Estimates for ideal, clean interfaces

Compound; Functional; Remark; Ideal work of separation (W_sep) [J/m2]
hexagonal MnSb(10-10)/rhombohedral KPrS2(10-14) stack; ML-r2SCAN+rVV10; this method failed a lab check: work of separation; 0.43
cubic LaBi(100)/monoclinic HfO2(11-1) stack; ML-r2SCAN+rVV10; this method failed a lab check: work of separation; 0.8
cubic Ni(110)/orthorhombic KO(110) stack; ML-r2SCAN+rVV10; this method failed a lab check: work of separation; 1.22
cubic Ni(100)/rhombohedral NiCl2(0001) stack; ML-r2SCAN+rVV10; this method failed a lab check: work of separation; 0.37